Surrogate-model predictions

## film of Pt(110) (Fm-3m) on Cu2GeTe3(010) (Imm2)
ML-r2SCAN+rVV10 results
work of separation: 2.34 J/m²

## film of TaB2(10-11) (P6/mmm) on Co(111) (Fm-3m)
ML-r2SCAN+rVV10 results
work of separation: 4.39 J/m²